- hexagonal MgSe (magnesium selenide) [P6$_{3}$mc], N$_\text{i}$ defect, growth conditions most conducive to defect formation: ML-r2SCAN+rVV10 with HSE06 band edges (remark: further charges may be stable) formation energy ΔE$_{f}$ with the Fermi level at the center of the bandgap 3.72 eV
- orthorhombic strontium cobalt sulfide (SrCo$_{2}$S$_{4}$) [Fddd], P$_\text{S}$ defect, growth conditions most conducive to defect formation: ML-r2SCAN with HSE06 band edges (remark: further charges may be stable) formation energy ΔE$_{f}$ with the Fermi level at the center of the bandgap 1.68 eV
- orthorhombic zinc germanide (Zn$_{7}$Ge$_{10}$) [Fdd2], Ir$_\text{Ge}$ defect, growth conditions most conducive to defect formation: ML-r2SCAN with HSE06 band edges (remark: further charges may be stable) formation energy ΔE$_{f}$ with the Fermi level at the center of the bandgap 2.14 eV
- orthorhombic Li$_{2}$(OH)I [Pnma], N$_\text{O}$ defect, growth conditions most conducive to defect formation: ML-r2SCAN with HSE06 band edges (remark: further charges may be stable) formation energy ΔE$_{f}$ with the Fermi level at the center of the bandgap 3.75 eV